Properties predicted by machine learning.

ML-r²SCAN+U run on monoclinic BaClFGdMnO₄ (space group #14) finished: theoretical minimum κL = 0.809 W m-1 K-1
ML-r²SCAN+rVV10 run on SrIn2P2 (space group P63/mmc) finished: theoretical minimum κL = 0.663 W m-1 K-1